Source of all values: a machine-learned model estimating the named method's output, not calculations or measurements. Some random noise has been added.

In ML-estimated r2SCAN, the segregation energy (minimum dopant energy over interface sites minus its energy within the semiconductor) associated with one Co atom in an interstitial position at the junction of Pt3Si (cementite type) and SiGe(001) (remark: an idealized interface) is about -1.8 eV.
System: a substitutional S atom sitting between the VRh3 film and the Ge(001) surface (remark: an idealized interface); functional: ML-estimated r2SCAN; minimum segregation energy (interface minus semiconductor interior, at the most favourable site): about -2.5 eV.
For the N_i defect at the plane of contact between Ti3Rh5 (relaxed from COD 1523696) and Si(111) (remark: an idealized interface), the dopant segregation energy (positive if the dopant prefers the semiconductor interior to every interface site) at the ML-estimated r2SCAN level of theory is about -1.6 eV.
According to ML-estimated HSE06, the neutral complex binding energy for the nearest-neighbour configuration of one Zr atom in place of a host Ti atom and one Si atom in place of a host O atom in anatase TiO2 equals about -1.0 eV.
System: the N2Be2V complex in silicon; functional: ML-estimated HSE06; total binding energy (neutral cluster relative to all its separate neutral parts, positive if bound): about 7.47 eV.
Property: binding energy (neutral pair relative to its separate neutral parts, positive if bound); system: a pair of adjacent defects in bixbyite Sc2O3 comprising substitutional Ag on the Sc site and substitutional F on the O site; ML-estimated HSE06 value: 4.6 eV.
